Estimates for ideal, clean interfaces

Q: What does ML-predicted r²SCAN+rVV10 give for tetragonal TiAl(101)/monoclinic LaTaO₄(001) (remark: this method failed a lab check: work of separation)?
A: The work of separation is 1.27 J/m².

Q: What does ML-predicted r²SCAN+rVV10 give for cubic BaMoO₃(111)/cubic InTe(111)?
A: The work of separation is 1.7 J/m².